Machine-learning estimates, not calculations

Compound, Method, Remark, Interfacial work of separation [J m-2]
cubic CsAu(100) covered by orthorhombic ZrSi(010), ML-r²SCAN+rVV10, this method failed a lab check: work of separation, 1.1
cubic SrCl2(111) covered by tetragonal MgGeAs2(110), ML-r²SCAN+rVV10, -, 0.38
cubic LiF(100) covered by cubic Ti3AlN(100), ML-r²SCAN+rVV10, this method failed a lab check: work of separation, 1.13
Ce(001)/C(111) (diamond structure) interface, ML-r²SCAN+rVV10, this method failed its lab check, 2.12
tetragonal Hf3Si2(110) covered by trigonal Ta2N(10-10), ML-r²SCAN+rVV10, -, 4.2
tetragonal Ca3BN3(110) covered by orthorhombic ScGe(010), ML-r²SCAN+rVV10, this method failed a lab check: work of separation, 1.21
hexagonal Pd2Si(11-21) covered by tetragonal MoO2(100), ML-r²SCAN+rVV10, -, 1.5
P-3m1 ZrTe2(0001) on R-3m RbHoO2(10-14), ML-r²SCAN+rVV10, this method failed a lab check: work of separation, 0.39
C2/c Ba2ZnO3(001) on I-42d AgAlTe2(101), ML-r²SCAN+rVV10, -, 1.17
tetragonal PtS(100) covered by hexagonal Tl(0001), ML-r²SCAN+rVV10, this method failed a lab check: work of separation, 1.74
hexagonal NbB2(10-11) covered by hexagonal Ti2AlC(0001), ML-r²SCAN+rVV10, -, 4.47
rhombohedral KDyS2(10-14) covered by cubic BaSnO3(100), ML-r²SCAN+rVV10, -, 1.83
orthorhombic BaCu2Se2(101) covered by tetragonal YB4(100), ML-r²SCAN+rVV10, this method failed a lab check: work of separation, 2.26
Pt(001)/Mo2B(101) (CuAl2 type) interface, ML-r²SCAN+rVV10, "this method has passed no lab check, and failed one on pairs that react", 5.44
rhombohedral BaTiF6(01-12) covered by orthorhombic ZrSi2(001), ML-r²SCAN+rVV10, this method failed a lab check: work of separation, 0.76
trigonal SiO2(10-11) covered by cubic Ca3BiN(110), ML-r²SCAN+rVV10, -, 2.25